Estimates, from a fitted model

compound | ML-estimated Debye temperature [K]
SiW$_{3}$: 440
K$_{0.88}$Nb$_{3}$O$_{0.34}$S$_{3.66}$ (P6$_{3}$/mcm): 300
CaCr2As2: 270
HoSi2O2 (I4/mmm): 430
Ir$_{0.9}$Pt$_{0.1}$Te$_{2}$: 200
Re7As0.06Nb2.94 (I-43m): 280
Cr$_{2}$PC: 660
YO0.198S0.792: 330